# Approximate values from a learned model (not simulated directly)

Task: estimate the ML-r²SCAN with HSE06 band edges result for CrSi on SiGe(110) (remark: this method failed a lab check).
Answer: electron barrier 0.66 eV

Task: estimate the ML-r2SCAN result for a neutral Ca vacancy in Al₄GdCa (space group P6̄, #174) (Ca-rich conditions).
Answer: defect formation energy 2.52 eV

Q: What does ML-HSE06 give for the (101̄1) facet of Mg₂BaN₂ (space group P3̄m1, #164) (from the bulk band edges)?
A: The ionization energy is 2.82 eV.

Task: estimate the ML model of a learned potential result for amorphous GaAsSe (atomic ratio Ga:As:Se = 3:52:45).
Answer: density 4.36 g/cm³

Task: estimate the ML-HSE06 result for an O vacancy in La₂Ca₂O₅ (space group Cmcm, #63) (remark: further charges may be stable).
Answer: transition level above valence band (+1/0) 4.15 eV

Task: estimate the ML-r²SCAN+rVV10 result for the B-terminated titanium diboride (0001)/vanadium(110) interface (remark: this method failed a lab check).
Answer: work of separation 6.59 J/m²

Task: estimate the ML-r²SCAN+rVV10 result for the bcc sodium(110)/TiAl₂(101̄2) (P6/mmm) interface, fit 2 (remark: this method failed a lab check).
Answer: work of separation 1.16 J/m²

Task: estimate the ML-r2SCAN result for the (100) surface of Gd4Sc4AsSe10Br (space group P1).
Answer: surface energy 0.54 J/m2